Learned estimates of DFT results for known or invented materials (not first-principles results):

1. amorphous SrO–La₂O₃ (75 mol% SrO, 25 mol% La₂O₃): ML-r²SCAN+rVV10 (remark: a learned potential made the glass) dens. 5.1 g/cm3
2. amorphous Ge30Te29S41: ML-r²SCAN+rVV10 (remark: a learned potential made the glass) dens. 3.9 g/cm3
3. amorphous Sn9Te77Ag14: ML-r²SCAN+rVV10 (remark: a learned potential made the glass) dens. 6.4 g/cm3
4. amorphous Ca47Al31Ga13B9 oxynitride with 14% N: ML-r²SCAN+rVV10 (remark: a learned potential made the glass) dens. 3.2 g/cm3